At the ML-DFT (r2SCAN) level, a dilute solid solution of calcium in cubic W (space group P4_132) shows an impurity solution energy relative to its pure element of 4.25 eV. At the ML-DFT (r2SCAN) level, a dilute solid solution of scandium in tetragonal Si (space group I4_1/amd) shows an impurity solution energy relative to its pure element of -0.14 eV. At the ML-r2SCAN+rVV10 level, a dilute solid solution of scandium in rhombohedral Sb (space group R-3m) shows an impurity solution energy relative to its pure element of -0.68 eV. According to ML-DFT (r2SCAN), a dilute solid solution of titanium in hexagonal Nb (space group P6_3/mmc) has an impurity solution energy relative to its pure element of 0.02 eV. According to ML-DFT (r2SCAN), a dilute solid solution of cobalt in Pd has an impurity solution energy relative to its pure element of -0.13 eV. According to ML-DFT (r2SCAN), a dilute Ga solute in Zn (space group Fm-3m) has an impurity solution energy relative to its pure element of 0.18 eV. At the ML-DFT (r2SCAN) level, a dilute solid solution of niobium in Cu shows an impurity solution energy relative to its pure element of 1.32 eV. At the ML-DFT (r2SCAN) level, a dilute solid solution of ruthenium in body-centered cubic V shows an impurity solution energy relative to its pure element of -1.29 eV. At the ML-DFT (r2SCAN) level, a dilute solid solution of silicon in Al shows an impurity solution energy relative to its pure element of 0.66 eV. According to ML-DFT (r2SCAN), a dilute solid solution of tantalum in hexagonal Ru (space group P6_3/mmc) has an impurity solution energy relative to its pure element of -0.71 eV. According to ML-DFT (r2SCAN), a dilute solid solution of tantalum in cubic Fe (space group Fm-3m) has an impurity solution energy relative to its pure element of -0.10 eV. According to ML-DFT (r2SCAN), a dilute Ca solute in Ir (space group Fm-3m) has an impurity solution energy relative to its pure element of 0.84 eV. At the ML-r2SCAN+rVV10 level, a dilute Sn solute in Bi (space group R-3m) shows an impurity solution energy relative to its pure element of 0.24 eV. At the ML-DFT (r2SCAN) level, a dilute Ca solute in Sc (space group Fm-3m) shows an impurity solution energy relative to its pure element of 1.00 eV. At the ML-DFT (r2SCAN) level, a dilute solid solution of nickel in hexagonal Zr (space group P6_3/mmc) shows an impurity solution energy relative to its pure element of 0.60 eV. At the ML-DFT (r2SCAN) level, a dilute solid solution of germanium in tetragonal Ga (space group I4_1/amd) shows an impurity solution energy relative to its pure element of 0.54 eV. According to ML-DFT (r2SCAN), a dilute solid solution of antimony in Mo has an impurity solution energy relative to its pure element of 0.73 eV. According to ML-DFT (r2SCAN), a dilute solid solution of magnesium in hexagonal Hf (space group P6_3/mmc) has an impurity solution energy relative to its pure element of 0.38 eV.